## VTe2/BiOI monolayer
ML-r²SCAN+rVV10 results
unrelaxed work of separation: 0.23 J/m²

## HfN(100)/MoTe2 monolayer
ML-r²SCAN+rVV10 results
unrelaxed work of separation: 1.43 J/m²

## VS2/MoSi2N4 monolayer
ML-r²SCAN+rVV10 results
unrelaxed work of separation: 0.32 J/m²

## AuIn2(111)/arsenene monolayer
ML-r²SCAN+rVV10 results
unrelaxed work of separation: 0.49 J/m²

## Cu(100)/WSSe monolayer (S side down)
ML-r²SCAN+rVV10 results
unrelaxed work of separation: 0.96 J/m²

## monolayer PdSe2 on Ni(111)
ML-r²SCAN+rVV10 results
unrelaxed work of separation: 2.60 J/m²

## Cu(100)/HfSe2 monolayer
ML-r²SCAN+rVV10 results
unrelaxed work of separation: 0.94 J/m²

## Td-WTe2/SnSe2 monolayer
ML-r²SCAN+rVV10 results
unrelaxed work of separation: 0.25 J/m²

## Ga(010)/antimonene monolayer
ML-r²SCAN+rVV10 results
unrelaxed work of separation: 0.97 J/m²

## monolayer HfS2 on Hf(0001)
ML-r²SCAN+rVV10 results
unrelaxed work of separation: 2.71 J/m²

## monolayer HfSe2 on Ta2Se
ML-r²SCAN+rVV10 results
unrelaxed work of separation: 0.38 J/m²

## Ga(010)/ZrSe2 monolayer
ML-r²SCAN+rVV10 results
unrelaxed work of separation: 0.77 J/m²